These calculated values have been blurred a little, so none is exact

Formula, Space group, System, Method, Remark, Result
Cu2O, Pn-3m, "diffusing Ca interstitials [+2], cuprite", approximate HSE06, -, diffusion barrier (in all three dimensions) 0.06 eV
WSe2, -, "Pt interstitial in the 0 charge state, bulk 2H", approximate r2SCAN, -, migration energy (within the (0 0 1) plane) 1.69 eV
La2O3, -, "Ti(i) in the +4 charge state, hexagonal", approximate r2SCAN, "The lowest form's or the saddle's largest moves, in the smaller cell and then in HSE06, add up to over 0.8 Å, so HSE06's value is less sure", kinetic barrier to long-range diffusion (within the (0 0 1) plane) 1.26 eV
ZnS, -, "vacancy-assisted Ga on Zn sites (with V_Zn) [-1], zinc-blende", approximate HSE06, -, migration enthalpy (in all three dimensions) 1.96 eV